Machine-learning estimates for materials that may not exist

When KNaIr4Zn2Si4 in Pmma is calculated with ML-r²SCAN+rVV10, the energy of formation is -0.53 eV per atom.
We ran ML-r2SCAN meta-GGA on Na5Ca2SF2 in P-3m1 and found that its energy of formation is -1.68 eV per atom.
When CaCuSn in Pnma is calculated with ML-r2SCAN meta-GGA, the energy of formation is -0.50 eV per atom.
We ran ML-r²SCAN+U on Rb$_4$Mg$_3$VF$_{12}$ in Im-3m and found that its energy of formation is -3.46 eV per atom.
We ran ML-r2SCAN meta-GGA on CaIn$_3$Ga in C2/m and found that its energy of formation is -0.29 eV per atom.
We ran ML-r²SCAN+U on SrNiCoBr$_6$ in P2/m and found that its energy of formation is -1.24 eV per atom.
When VAl in P4/nmm is calculated with ML-r2SCAN meta-GGA, the energy of formation is -0.23 eV per atom.
When Be$_7$Al$_4$CoNiRu$_3$ in I4/mmm is calculated with ML-r2SCAN meta-GGA, the energy of formation is -0.48 eV per atom.
When Mg$_2$Rh$_4$GaSn in P4/mmm is calculated with ML-r2SCAN meta-GGA, the energy of formation is -0.71 eV per atom.
We ran ML-r²SCAN+rVV10 on LuTiTaO$_6$ in P4$_2$nm and found that its energy of formation is -3.50 eV per atom.
We ran ML-r²SCAN+rVV10 on K$_2$IrBr$_4$F$_2$ in C2/m and found that its energy of formation is -1.51 eV per atom.
We ran ML-r2SCAN meta-GGA on La$_{14}$Al$_{12}$GaNi$_5$Ag$_2$ in P4/mmm and found that its energy of formation is -0.46 eV per atom.